Estimated by a model fitted to DFT

{"formula": "β-Si3N4", "case": "complex of an Al_Si substitution and Ga replacing a Si atom", "xc": "ML-estimated HSE06", "remark": "shallow levels aren't counted", "0/-1 level relative to the VBM [eV]": 0.65}
{"formula": "HfZrO4", "sg": "Pc", "case": "Fe_Zr-Sc_Zr pair, an ordered alloy", "xc": "ML-HSE06", "remark": "shallow levels aren't counted", "transition level for +1/0 relative to the VBM [eV]": 0.76}
{"formula": "silicon", "case": "1NN complex of an interstitial K atom with Pt occupying one Si site", "xc": "ML-predicted HSE06", "remark": "shallow levels aren't counted", "transition level above valence band (+2/+1) [eV]": 0.01}
{"formula": "wurtzite GaN", "case": "nearest-neighbor pair of an extra, interstitial Cr atom and Fe at a Ga site", "xc": "surrogate HSE06", "remark": "shallow levels aren't counted", "(+1/0) level measured from the valence band maximum [eV]": 2.28}
{"formula": "C", "sg": "Fd-3m", "case": "Be substituting for C paired with substitutional In on the C sublattice", "xc": "surrogate HSE06", "association energy for Be_C(-1) + In_C(-1) → Be_C–In_C(-2) [eV]": 1.19}
{"formula": "polar orthorhombic HfO2", "case": "+1 state of Y interstitial", "xc": "estimated HSE06", "rate-limiting migration barrier [eV]": 2.17}
{"formula": "β-Ga2O3", "case": "single Ga vacancy directly beside Na on the Ga sublattice", "xc": "surrogate HSE06", "complex binding energy, Na_Ga(-2) + v_Ga(+1) → Na_Ga–v_Ga(-1) [eV]": 1.41}
{"formula": "monoclinic ZrO2", "case": "La on Zr's site next to Li on Zr's site", "xc": "estimated HSE06", "binding energy (positive if they attract) (La_Zr(-1) + Li_Zr(+1) → La_Zr–Li_Zr(0)) [eV]": 1.45}